Estimated by a model fitted to DFT

## cubic LaNi2 (100)/hexagonal Os (10-11) stack
surrogate r2SCAN+rVV10 results
separation work: 4.3 J m-2

## orthorhombic FeB (001)/cubic GaAs (100) stack
surrogate r2SCAN+rVV10 results
remark: this method failed a lab check: work of separation
separation work: 1.99 J m-2

## cubic LuIr2 (100)/rhombohedral Bi2GeTe4 (0001) stack
surrogate r2SCAN+rVV10 results
remark: this method failed a lab check: work of separation
separation work: 2.01 J m-2

## Fm-3m NaF(100) on I4/mcm TlInSe2(110)
surrogate r2SCAN+rVV10 results
separation work: 0.27 J m-2